ML estimates for materials that may not exist

ML-r2SCAN meta-GGA run on non-crystalline W0.65B0.25Fe0.1 (remark: a learned potential made the glass) finished: formation energy = 0.15 eV/atom
ML-r2SCAN+rVV10 run on amorphous Zr50La28Mg17Hf5 oxide (remark: a learned potential made the glass) finished: formation energy = -3.61 eV/atom
ML-r2SCAN+rVV10 run on Ga0.71Nb0.19Sn0.1O1.74 glass (remark: a learned potential made the glass) finished: formation energy = -2.17 eV/atom
ML-r2SCAN+rVV10 run on Te0.56Mg0.31Ge0.13 glass (remark: a learned potential made the glass) finished: formation energy = -0.48 eV/atom